Machine-learning estimates, not calculations

film of monoclinic Pt6Si5(001) on γ-Ni(111) by ML-predicted r2SCAN+rVV10 -> ideal work of separation 4.16 J m⁻²
Fm-3m NiSi2(110) on P-4m2 HgCdTe2(100) [zincblende (110)] by ML-predicted r2SCAN+rVV10 (remark: this method failed a lab check: work of separation) -> ideal work of separation 0.67 J m⁻²
film of hexagonal YSi2(11-20) on trigonal Zr5Te6(10-10) by ML-predicted r2SCAN+rVV10 -> ideal work of separation 1.24 J m⁻²
film of rhombohedral Ni3Se2(01-12) on CsCl-type HoRh(100) by ML-predicted r2SCAN+rVV10 -> ideal work of separation 2.86 J m⁻²
film of tetragonal AgInS2(110) on cubic InP(110) by ML-predicted r2SCAN+rVV10 -> ideal work of separation 1.35 J m⁻²
film of cubic HoTl(110) on trigonal Ti3O(10-10) by ML-predicted r2SCAN+rVV10 -> ideal work of separation 2.72 J m⁻²
film of L12 ScRh3(100) on face-centered cubic Rh(111) by ML-predicted r2SCAN+rVV10 -> ideal work of separation 4.56 J m⁻²
film of orthorhombic CaAg(010) on orthorhombic BaZnF4(010) by ML-predicted r2SCAN+rVV10 (remark: this method failed a lab check: work of separation) -> ideal work of separation 0.62 J m⁻²
film of α-Tl(0001) on rhombohedral Al2O3(0001) by ML-predicted r2SCAN+rVV10 (remark: this method failed a lab check: work of separation) -> ideal work of separation 0.83 J m⁻²
film of orthorhombic perovskite SrNbO3(010) on monoclinic Ni3Sn4(100) by ML-predicted r2SCAN+rVV10 -> ideal work of separation 2.1 J m⁻²
film of trigonal ZrS2(0001) on rhombohedral ZnPdF6(0001) by ML-predicted r2SCAN+rVV10 -> ideal work of separation 0.28 J m⁻²
film of tetragonal CuAu(110) on cubic LuRh2(111) by ML-predicted r2SCAN+rVV10 -> ideal work of separation 3.42 J m⁻²
C2/m As2Te3(100) on Pmn21 Cu2ZnSiS4(110) by ML-predicted r2SCAN+rVV10 -> ideal work of separation 0.28 J m⁻²
Fm-3m SrF2(110) on I-42d ZnSnAs2(100) by ML-predicted r2SCAN+rVV10 -> ideal work of separation 0.55 J m⁻²
film of fcc Cu(100) on tetragonal CuAl2(211) by ML-predicted r2SCAN+rVV10 -> ideal work of separation 3.18 J m⁻²
film of delafossite PtCoO2(0001) on trigonal SrMg2N2(0001) by ML-predicted r2SCAN+rVV10 (remark: this method failed a lab check: work of separation) -> ideal work of separation 3.06 J m⁻²